These calculated values have been blurred a little, so none is exact

diamond cubic Si, complex formed by a substitutional tellurium atom and a substitutional selenium atom
functional: approximate HSE06
E_bind for Se_Si⁰ + Te_Si⁰ -> (Se_Si–Te_Si)⁰ (isolated defects minus complex): 1.49 eV

zinc blende SiGe (space group No. 216), complex formed by fluorine at an interstitial site and antimony on the silicon site, an ordered alloy
functional: approximate HSE06
remark: F_i can rearrange into a lower defect
E_bind for Sb_Si¹⁺ + Fᵢ¹⁻ -> (Sb_Si–Fᵢ)⁰ (isolated defects minus complex): 0.33 eV

HfZrO₄ (space group No. 7), complex formed by tungsten on the hafnium site and strontium on the hafnium site, an ordered alloy
functional: approximate HSE06
remark: some electrons of Sr_Hf–W_Hf(-5) may be the host's own; Sr_Hf–W_Hf(-5) may not be converged; some electrons of W_Hf(-3) may be the host's own
E_bind for Sr_Hf²⁻ + W_Hf³⁻ -> (Sr_Hf–W_Hf)⁵⁻ (isolated defects minus complex): -0.65 eV